Output of a DFT surrogate for possibly hypothetical materials

ML-HSE06 hybrid DFT run on copper cadmium tin selenide [I-42m], Cd on the Cu site (Cd_Cu) (remark: further charges may be stable) finished: ε(1+/0) − E_v = 0.62 eV
ML-PBEsol + spin-orbit coupling run on LaAuIn3 [I4mm] finished: ρ(300 K) = 25.1 μΩ·cm
ML-r2SCAN meta-GGA run on Ba7SrPd3 [Cm], (111) surface finished: vacuum work function = 2.31 eV
ML-r2SCAN meta-GGA run on MoB/InGaP2 (001) contact finished: interface energy per unit area = 1.54 J/m2
ML-r2SCAN+rVV10 run on AgGeSbSe3 [Cc] finished: incompressibility = 30.5 GPa
ML-r2SCAN+rVV10 run on Ni(111) on BaO(110) (rock salt structure) (remark: this method failed a lab check) finished: ideal work of separation = 1.30 J/m2
ML-r2SCAN meta-GGA run on sulfur(10-14) surface [P3_121] finished: surface energy per unit area = 0.11 J/m2
ML-r2SCAN meta-GGA run on Y2Pd5Au5 [C2/m] finished: estimated bandgap = 0.00 eV